Zr6Ga13Cu5 [C2/m] | ML-DFT (r2SCAN) | ε″ (interband, 0.75 eV): 44.4
Nb2Zn6Cr3Fe9Ir8Ru12 [P4/mmm] | ML-DFT (r2SCAN) | ε″ (interband, 0.75 eV): 55
Ti2AlO2 [P4/mbm] | ML-DFT (r2SCAN) | ε″ (interband, 0.75 eV): 22.9
DyThNi4 [Pmmm] | ML-DFT (r2SCAN) | ε″ (interband, 0.75 eV): 44.3
Ca5Mg4In [P4/mmm] | ML-DFT (r2SCAN) | ε″ (interband, 0.75 eV): 13.4
YAu5Si2 [Immm] | ML-DFT (r2SCAN) | ε″ (interband, 0.75 eV): 40.0
Ca3Mg10Cu2Ir2Pt3 [P3m1] | ML-DFT (r2SCAN) | ε″ (interband, 0.75 eV): 57
NbGe [Fm-3m] | ML-DFT (r2SCAN) | ε″ (interband, 0.75 eV): 30.6